Estimates from a network trained on simulations (not calculations):

| Crystal | Space group | Case | Functional | Remark | Result |
|---|---|---|---|---|---|
| Ag2InGaSe4 | I-4 | Mg_In center | ML-r²SCAN+rVV10 with HSE06 band edges | further charges may be stable | charge-state transition level (0/1-) referenced to the VBM 0.0 eV |
| TlCa2SbO6 | Pmm2 | - | ML-r²SCAN and r²SCAN+rVV10 | - | static dielectric constant 16 |
| InGaS2 | P2/m | - | ML-DFT-r2SCAN | without LO-TO splitting | highest phonon wavenumber at q = 0 (without LO–TO splitting) 357 cm^-1 |
| La4MnFeRh2O12 | P1 | - | ML-r²SCAN, quasi-harmonic to first order | - | r2SCAN-calculated average linear thermal expansivity at T = 300 K 8 ppm/°C |
| LiCuPuS3(10-2) surface | P2_1/m | - | ML-DFT-r2SCAN | - | work function Φ 5.1 eV |
| ZnInGeN3 | P2_1 | - | ML-DFT-HSE06 | - | estimated E_g 2.2 eV |
| amorphous Zn78Ga18Ge4 oxide | - | - | ML-r²SCAN+rVV10 | a learned potential made the glass | elastic modulus 90 GPa |
| Se16H15FCl3NO2 | P-1 | - | ML-r²SCAN+rVV10 | - | formation energy per atom -0.4 eV/atom |
| KNdSc2GeS8 | P-1 | - | ML-r²SCAN and r²SCAN+rVV10 | - | optical dielectric constant 5.4 |
| AgCuS (110)/SrMg2As2 (0001) heterointerface | - | - | ML-r²SCAN+rVV10 with HSE06 band edges | - | valence-band offset (AgCuS minus SrMg2As2) 0.0 eV |
| PaUTi | P63/mmc | neutral U vacancy, U-rich | ML-DFT-r2SCAN | - | formation enthalpy 2.3 eV |
| Sr2NiTaO6 | I4/m | V_O (q = 0) center, O-rich limit | ML-DFT-r2SCAN | - | formation enthalpy 2.1 eV |
| CdMnAl4Se8 | P-4 | P_Se center, growth conditions giving the lowest defect formation energy | ML-r²SCAN with HSE06 band edges | further charges may be stable | defect formation enthalpy with the Fermi energy at midgap 1.0 eV |
| fcc aluminum | - | single iridium impurity atom | ML-DFT-r2SCAN | - | solution energy relative to the elemental solute -2.2 eV |
| YSc2O | R-3m | - | ML-DFT-r2SCAN | - | estimated E_g 0.0 eV |
| a-La0.51Si0.26Ta0.23O0.949N0.607 | - | - | ML-DFT-HSE06 | a learned potential made the glass | estimated gap with tail states 3.8 eV |
| Cmcm ZrSi2(010) on P2/c InTaO4(010) | - | - | ML-r²SCAN+rVV10 with HSE06 band edges | this method failed a lab check | n-type Schottky barrier 0.9 eV |
| Hf3Ni7 | P-1 | - | ML-DFT-PBEsol | - | formation energy per atom -0.5 eV/atom |
| Ho2PdO4 | Cmce | - | ML-DFT-r2SCAN | 4f levels left out | estimated E_g 0.6 eV |
| LaCo3GaAl | P2/m | - | ML-DFT-r2SCAN | - | estimated E_g 0.0 eV |
| ZnIn3SnAs5 | C222 | - | ML-DFT-r2SCAN | - | shear modulus G 31 GPa |
| La2ScCo2N5 | I4/mmm | - | ML-DFT-r2SCAN | - | plasma energy ħω_p (r2SCAN) 2.6 eV |
| K2AlGaSe4 | Cm | Ga vacancy, in the growth that favours it most | ML-r²SCAN with HSE06 band edges | further charges may be stable | defect formation enthalpy with the Fermi energy at midgap 1.0 eV |
| ZnSe0.1875Te0.8125–AlSb heterointerface, coherently strained to (001)-oriented GaSb | - | - | ML-HSE06 + SOC | this method failed a lab check | valence-band offset (ZnSe0.1875Te0.8125 minus AlSb) -0.4 eV |
| Hf3FeGe2(100) surface | Pnma | - | ML-DFT-r2SCAN | - | surface formation energy 2.0 J/m^2 |
| AlNbO4 (110) with a MoSi2 (001) overlayer | - | - | ML-r²SCAN+rVV10 | this method failed a lab check | work of separation 1.3 J/m^2 |
| Ni3S2 (10-11) deposited on NbFeSb (100) | - | - | ML-r²SCAN+rVV10 with HSE06 band edges | this method failed a lab check | n-type Schottky barrier 0.6 eV |
| MgTa2 | I4_1/a | - | ML-DFT-r2SCAN | - | shear modulus G 48 GPa |
| monolayer Bi2Te3 on Cd(10-10) | - | - | ML-r²SCAN+rVV10 with HSE06 band edges | this method failed a lab check | n-type Schottky barrier -0.7 eV |
| a-W77N6H17 (2.446 g/cm3) | - | - | ML-r²SCAN+rVV10 | a learned potential made the glass | formation energy per atom 0.5 eV/atom |
| a-(Ta2O5)0.386(Al2O3)0.368(ZrO2)0.246 | - | - | ML-DFT-r2SCAN | a learned potential made the glass | ε(0) 14 |
| a-Al-Na-Si-La-O (cation ratio Al:Na:Si:La = 30:27:27:16) | - | - | ML-r²SCAN+rVV10 | a learned potential made the glass | mass density ρ_m 3.4 g/cm^3 |